These calculated values have been blurred a little, so none is exact

We ran approximate HSE06 on the Sr-on-Hf substitution directly beside Ti occupying one Hf site in monoclinic HfO2 (remark: the host may rearrange around Sr_Hf–Ti_Hf(0)) and found that its CBM-referenced depth of ε(0/-2) is 4.25 eV.
We ran approximate HSE06 on Ge on Si's site next to interstitial Cu in diamond cubic Si (Fd-3m) and found that its charge transition level (+1/0) below the conduction band minimum is 0.1 eV.
When a vacancy of Si next to interstitial Li in alpha-quartz SiO2 (P3221) is calculated with approximate HSE06 (remark: the host may rearrange around v_Si–Li_i(0); the host may rearrange around v_Si–Li_i(-1)), the transition level below conduction band (0/-1) is 5.18 eV.
We ran approximate HSE06 on the nearest-neighbour configuration of the Al-on-Ga substitution and P occupying one N site in alpha-GaN and found that its transition level below conduction band (+1/0) is 2.42 eV.
We ran approximate HSE06 on a La_Hf substitution next to a Si_Hf substitution in HfZrO4 (Pc) (an ordered alloy) (remark: La_Hf–Si_Hf(-1) can rearrange into a lower defect; some electrons of La_Hf–Si_Hf(-3) may be the host's own) and found that its depth of the -1/-3 level below the CBM is 0.64 eV.
We ran approximate HSE06 on the V_O defect adjacent to Nb on the Sn sublattice in rutile SnO2 (remark: at or just beyond a band edge in HSE06) and found that its E_C − ε(+1/0) is 0.05 eV.
We ran approximate HSE06 on substitutional magnesium on the zinc sublattice paired with an oxygen atom at an interstitial site in InGaZnO4 (P2/m) (an ordered alloy) and found that its transition level below conduction band (+2/+1) is 2.62 eV.